Estimates for ideal, clean interfaces

formula	theory	interfacial work of separation [J/m^2]
P4/nmm ThOS(001) on top of P4/nmm BaHBr(001)	estimated r2SCAN+rVV10	0.29
Cmce CoGe₂(110) on top of Pm3̄m ZrIr₃(110)	estimated r2SCAN+rVV10	4.46